Within ML-r2SCAN+rVV10, trigonal BaZnO2(01-12) on an orthorhombic ZnSiN2(100) substrate (remark: this method failed a lab check) is found to have a work of separation (WoS) of 2.5 J/m^2.